Estimated by a model fitted to DFT

With ML-estimated HSE06, we obtain for Fe on Al's site next to Ti on Al's site in alpha-Al2O3 (R-3c) (remark: shallow levels aren't counted) a (-/0) thermodynamic transition level below the conduction band edge of 3.56 eV.
With surrogate HSE06, we obtain for the Y-F pair (Y_{Si}–F_{i}) in α-quartz silicon dioxide (P3_221) (remark: shallow levels aren't counted) a (2-/-) thermodynamic transition level below the conduction band edge of 4.2 eV.
Calculations on S on O's site next to interstitial Cl in monoclinic ZrO2 (P21/c) with ML-estimated HSE06 (remark: shallow levels aren't counted) yield a (+/3+) thermodynamic transition level below the conduction band edge of 3.31 eV.
With surrogate HSE06, we obtain for the Al-vacancy pair (Al_{Zn}–V_{Zn}) in zinc-blende ZnSe (remark: shallow levels aren't counted) a (-/0) thermodynamic transition level below the conduction band edge of 2.04 eV.
Calculations on the Zn-Be pair (Zn_{Ga}–Be_{i}) in β-gallium(III) oxide (C2/m) with ML-HSE06 (remark: shallow levels aren't counted) yield a (+/2+) thermodynamic transition level below the conduction band edge of 4.02 eV.
With ML-HSE06, we obtain for an O monovacancy next to an interstitial vanadium atom in rock-salt magnesia (remark: shallow levels aren't counted) a (-/0) thermodynamic transition level below the conduction band edge of 0.13 eV.
Calculations on the Al-S pair (Al_{In}–S_{O}) in IGZO (InGaZnO4) (P2/m) (ordered mixed crystal) with ML-predicted HSE06 (remark: shallow levels aren't counted) yield a (2+/4+) thermodynamic transition level below the conduction band edge of 2.24 eV.
With ML-predicted HSE06, we obtain for Si on Al's site next to interstitial Mn in rhombohedral LaAlO3 (R-3c) (remark: shallow levels aren't counted) a (2+/3+) thermodynamic transition level below the conduction band edge of 2.8 eV.
With estimated HSE06, we obtain for the C-Sc pair (C_{F}–Sc_{Ca}) in calcium fluoride (CaF2) (Fm-3m) (remark: shallow levels aren't counted) a (+/2+) thermodynamic transition level below the conduction band edge of 5.4 eV.
With estimated HSE06, we obtain for the K-Ni pair (K_{Sc}–Ni_{i}) in bixbyite scandia (remark: shallow levels aren't counted) a (+/2+) thermodynamic transition level below the conduction band edge of 4.98 eV.
Calculations on the Cu-O pair (Cu_{Hf}–O_{i}) in polar orthorhombic hafnia (Pca2_1) with estimated HSE06 (remark: shallow levels aren't counted) yield a (-/0) thermodynamic transition level below the conduction band edge of 4.72 eV.
With estimated HSE06, we obtain for the Mn-Y pair (Mn_{Ga}–Y_{Ga}) in hexagonal gallium(III) nitride (remark: shallow levels aren't counted) a (+/2+) thermodynamic transition level below the conduction band edge of 2.81 eV.
With estimated HSE06, we obtain for the P-C pair (P_{Zr}–C_{i}) in zircon (ZrSiO4) (remark: shallow levels aren't counted) a (0/+) thermodynamic transition level below the conduction band edge of 2.39 eV.
With ML-estimated HSE06, we obtain for the S-Mn pair (S_{Si}–Mn_{i}) in c-silicon (remark: shallow levels aren't counted) a (+/2+) thermodynamic transition level below the conduction band edge of 1.02 eV.
With ML-estimated HSE06, we obtain for the Hf-Y pair (Hf_{Zn}–Y_{Zn}) in sphalerite (zinc sulphide) (remark: shallow levels aren't counted) a (+/2+) thermodynamic transition level below the conduction band edge of 1.33 eV.
With estimated HSE06, we obtain for the Al-Ge pair (Al_{B}–Ge_{B}) in boron nitride (BN) (F-43m) (remark: shallow levels aren't counted) a (-/+) thermodynamic transition level below the conduction band edge of 0.58 eV.
Calculations on the Mg-Cu pair (Mg_{Ti}–Cu_{i}) in rutile titania (P4_2/mnm) with surrogate HSE06 (remark: shallow levels aren't counted) yield a (+/2+) thermodynamic transition level below the conduction band edge of 3.05 eV.
Calculations on the Lu-H pair (Lu_{Ga}–H_{i}) in zinc-blende gallium antimonide with ML-predicted HSE06 (remark: shallow levels aren't counted) yield a (-/+) thermodynamic transition level below the conduction band edge of 0.29 eV.
Calculations on the Ge-Be pair (Ge_{La}–Be_{i}) in hexagonal lanthana (P-3m1) with ML-estimated HSE06 (remark: shallow levels aren't counted) yield a (3-/-) thermodynamic transition level below the conduction band edge of 0.84 eV.
With ML-HSE06, we obtain for the C-N pair (C_{S}–N_{i}) in 2H-molybdenum disulphide (P6_3/mmc) (remark: shallow levels aren't counted) a (0/+) thermodynamic transition level below the conduction band edge of 1.14 eV.
With estimated HSE06, we obtain for Na on Al's site next to Si on Al's site in zinc-blende AlAs (F-43m) (remark: shallow levels aren't counted) a (0/+) thermodynamic transition level below the conduction band edge of 1.86 eV.
Calculations on the Al-Ta pair (Al_{In}–Ta_{In}) in ZB indium(III) phosphide with estimated HSE06 (remark: shallow levels aren't counted) yield a (+/2+) thermodynamic transition level below the conduction band edge of 0.38 eV.
With surrogate HSE06, we obtain for the Nb-Zr pair (Nb_{Si}–Zr_{Si}) in β-silicon nitride (remark: shallow levels aren't counted) a (3-/2-) thermodynamic transition level below the conduction band edge of 0.28 eV.
Calculations on W on Zn's site next to interstitial C in ZnTe (F-43m) with ML-predicted HSE06 (remark: shallow levels aren't counted) yield a (-/0) thermodynamic transition level below the conduction band edge of 0.76 eV.
With ML-HSE06, we obtain for the La-Sn pair (La_{Ge}–Sn_{Ge}) in argutite (germania) (remark: shallow levels aren't counted) a (-/0) thermodynamic transition level below the conduction band edge of 2.81 eV.
With ML-HSE06, we obtain for the Al-N pair (Al_{Si}–N_{Si}) in 4H-silicon carbide (P6_3mc) (remark: shallow levels aren't counted) a (-/0) thermodynamic transition level below the conduction band edge of 0.74 eV.
Calculations on Ti on Sn's site next to interstitial Cr in rutile SnO2 (P42/mnm) with estimated HSE06 (remark: shallow levels aren't counted) yield a (+/2+) thermodynamic transition level below the conduction band edge of 0.43 eV.
With surrogate HSE06, we obtain for the Ti-Ti pair (Ti_{Ga}–Ti_{Ga}) in zinc-blende gallium(III) phosphide (remark: shallow levels aren't counted) a (-/0) thermodynamic transition level below the conduction band edge of 0.34 eV.
Calculations on the Ag-N pair (Ag_{Cd}–N_{Te}) in sphalerite-type cadmium telluride with surrogate HSE06 (remark: shallow levels aren't counted) yield a (2-/-) thermodynamic transition level below the conduction band edge of 1 eV.
Calculations on the In-P pair (In_{Hf}–P_{Zr}) in ordered Hf0.5Zr0.5O2 (Pc) (ordered mixed crystal) with ML-HSE06 (remark: shallow levels aren't counted) yield a (0/+) thermodynamic transition level below the conduction band edge of 4.83 eV.
With ML-HSE06, we obtain for the Al-vacancy pair (Al_{Ga}–V_{Ga}) in zinc-blende gallium(III) arsenide (remark: shallow levels aren't counted) a (-/0) thermodynamic transition level below the conduction band edge of 1.11 eV.
Calculations on the Br-Te pair (Br_{Ge}–Te_{Ge}) in diamond-cubic germanium with ML-predicted HSE06 (remark: shallow levels aren't counted) yield a (2+/3+) thermodynamic transition level below the conduction band edge of 0.59 eV.